Rough figures, taken from calculations and perturbed at random

The V_O-V_O pair in monoclinic HfO2 [P21/c] was studied in approximate HSE06 (remark: at or just beyond a band edge in HSE06), where its -3/-4 level relative to the VBM equals 5.94 eV. A nearest-neighbor pair of W substituting for Hf and substitutional La on the Zr sublattice in HfZrO4 [Pc] (an ordered alloy) was studied in approximate HSE06 (remark: some electrons of La_Zr–W_Hf(-4) may be the host's own; some electrons of La_Zr–W_Hf(-5) may be the host's own; La_Zr–W_Hf(-5) may not be converged), where its energy of the -4/-5 transition above the valence band top equals 5.58 eV. A nearest-neighbor pair of Sr in place of one Zr atom and C replacing an O atom in monoclinic ZrO2 [P21/c] was studied in approximate HSE06, where its thermodynamic charge transition level (0/-1) from the valence band equals 3.72 eV. Within approximate HSE06, an interstitial H atom in the first coordination shell of Al at a site normally held by Zn in zinc-blende ZnS is found to have a position of the +2/0 level above the VBM of 1.45 eV. A nearest-neighbor pair of substitutional carbon on the nitrogen sublattice and beryllium at a boron site in BN [F-43m] was studied in approximate HSE06, where its location of ε(0/-1) above the valence band edge equals 1.96 eV. Within approximate HSE06, F on O's site next to N on O's site in bixbyite Y2O3 (remark: F_O–N_O(+5) may not be converged) is found to have a (+5/+3) level measured from the valence band maximum of 1.46 eV. C on Ga's site next to a vacancy of N in wurtzite GaN [P63mc] was studied in approximate HSE06 (remark: C_Ga–v_N can rearrange into a lower defect), where its thermodynamic charge transition level (+4/+2) from the valence band equals -0.04 eV. Within approximate HSE06, a nearest-neighbor pair of an oxygen vacancy and a vacancy on the oxygen site in α-quartz SiO2 (remark: at or just beyond a band edge in HSE06) is found to have a position of the -1/-2 level above the VBM of 8.14 eV.